strontium molybdate(IV) (SrMoO3) in Pm-3m, (100) surface plane / ML-r²SCAN / energy of adsorption of CH3 (r²SCAN meta-GGA) 0.15 eV
amorphous Ni81Fe4P15 (at.%) / ML-r²SCAN (remark: a learned potential made the glass; the modulus is about 15% above a fully relaxed glass's) / elastic modulus (E) 120 GPa